ML estimates for real and hypothetical materials (not simulated directly)

We ran ML-r2SCAN on the InBrF2 (001) surface (#136) and found that its surface formation energy is 0.15 J m-2.